| compound | symmetry | method | remark | result |
|---|---|---|---|---|
| non-crystalline aluminum-antimony-tellurium (30 at.% Al, 27 at.% Sb and 43 at.% Te) | - | ML-DFT-r2SCAN | a learned potential made the glass | static relative permittivity ε_r 20.5 |
| orthorhombic MoThLi₂O₆ | Cmc2₁, #36 | ML-DFT-HSE06 | - | estimated band gap E_g 4.41 eV |